single-layer WSe₂ covered by a-Si₂Ga₂O₇ | ML-r2SCAN with hybrid band edges (remark: a learned potential made the glass; this method failed a lab check) | conduction-band edge of the insulator above that of the semiconductor: 0.4 eV
amorphous Si0.7Zr0.3O1.45N0.36 on GaN | ML-r2SCAN with hybrid band edges (remark: a learned potential made the glass; this method failed a lab check) | conduction-band edge of the insulator above that of the semiconductor: 2.5 eV
amorphous Sr0.5Ti0.5O0.91N0.39 on 4H-SiC | ML-r2SCAN with hybrid band edges (remark: a learned potential made the glass; this method failed a lab check) | conduction-band edge of the insulator above that of the semiconductor: 0.0 eV
amorphous P1O2.14N0.24 on GaN | ML-r2SCAN with hybrid band edges (remark: a learned potential made the glass; this method failed a lab check) | conduction-band edge of the insulator above that of the semiconductor: 4.6 eV
4H-SiC covered by a-Ga₀.₆Al₀.₄O₁.₅ | ML-r2SCAN with hybrid band edges (remark: a learned potential made the glass; this method failed a lab check) | conduction-band edge of the insulator above that of the semiconductor: -0.5 eV
GaN covered by a-Y₀.₆Ge₀.₄O₁.₇ | ML-r2SCAN with hybrid band edges (remark: a learned potential made the glass; this method failed a lab check) | conduction-band edge of the insulator above that of the semiconductor: 1.4 eV
AlGaAs₂ covered by a-Si₀.₉Mg₀.₁O₁.₉ | ML-r2SCAN with hybrid band edges (remark: a learned potential made the glass; this method failed a lab check) | conduction-band edge of the insulator above that of the semiconductor: 2.7 eV
GaN covered by a-Ho₀.₇Ta₀.₃O₁.₈ | ML-r2SCAN with hybrid band edges (remark: a learned potential made the glass; this method failed a lab check; 4f levels left out) | conduction-band edge of the insulator above that of the semiconductor: 1.6 eV
GaN covered by a-Mg₀.₉Lu₀.₁O₁.₀₅ | ML-r2SCAN with hybrid band edges (remark: a learned potential made the glass; this method failed a lab check) | conduction-band edge of the insulator above that of the semiconductor: 0.9 eV
Ga₂AsSb covered by a-Sc₀.₈Tb₀.₂O₁.₅ | ML-r2SCAN with hybrid band edges (remark: a learned potential made the glass; this method failed a lab check; 4f levels left out) | conduction-band edge of the insulator above that of the semiconductor: 2.5 eV
amorphous Sr0.7Sc0.3O1.15 on monolayer MoS2 | ML-r2SCAN with hybrid band edges (remark: a learned potential made the glass; this method failed a lab check) | conduction-band edge of the insulator above that of the semiconductor: 3.3 eV
SiGe covered by a-Hf₀.₆Si₀.₄O₂ | ML-r2SCAN with hybrid band edges (remark: a learned potential made the glass; this method failed a lab check) | conduction-band edge of the insulator above that of the semiconductor: 2.5 eV
3C-SiC covered by a-Al₂Ti₂O₇ | ML-r2SCAN with hybrid band edges (remark: a learned potential made the glass; this method failed a lab check) | conduction-band edge of the insulator above that of the semiconductor: 1.2 eV
amorphous ZrZnO3 on 4H-SiC | ML-r2SCAN with hybrid band edges (remark: a learned potential made the glass; this method failed a lab check) | conduction-band edge of the insulator above that of the semiconductor: -0.1 eV
GaN covered by a-Sn₂Ta₂O₇ | ML-r2SCAN with hybrid band edges (remark: a learned potential made the glass; this method failed a lab check) | conduction-band edge of the insulator above that of the semiconductor: 0.6 eV
amorphous Hg0.8Al0.2O1.1 on GaP | ML-r2SCAN with hybrid band edges (remark: a learned potential made the glass; this method failed a lab check) | conduction-band edge of the insulator above that of the semiconductor: -0.7 eV